These calculated values have been blurred a little, so none is exact

Formula	Case	Theory	Remark	Result
zinc-blende GaAs	Cu_Ga-V_As complex	approximate HSE06	v_As can rearrange into a lower defect	neutral-state association energy 1.63 eV
monoclinic HfO2	magnesium atom occupying a hafnium site paired with interstitial lithium	approximate HSE06	-	neutral complex dissociation energy 4.87 eV
α-Al2O3	F_O substitutional defect with interstitial H as its nearest neighbour	approximate HSE06	-	complex binding energy for total charge -2 0.7 eV